ML-r²SCAN gives LaAg3HgAu (Pm-3m) a room-temperature resistivity of 24.1 μΩ-cm.
ML-r²SCAN gives Al7Zn7Pd6 (C2/m) a room-temperature resistivity of 12.7 μΩ-cm.
ML-r²SCAN predicts that V3Al2 (P4/mbm) has a room-temperature resistivity of 37.1 μΩ-cm.
ML-r²SCAN predicts that SrGa4 (C2/m) has a room-temperature resistivity of 31.2 μΩ-cm.
ML-GGA-PBEsol gives Y9Al14Ga7Ir6 (C2/m) a room-temperature resistivity of 66 μΩ-cm.
ML-r²SCAN predicts that MgNb2Ru3 (P4/mmm) has a room-temperature resistivity of 27.9 μΩ-cm.
ML-GGA-PBEsol predicts that Rh3B4 (Pnma) has a room-temperature resistivity of 41.7 μΩ-cm.
ML-r²SCAN predicts that Ta2MnSn4Te2 (P-3m1) has a room-temperature resistivity of 73 μΩ-cm.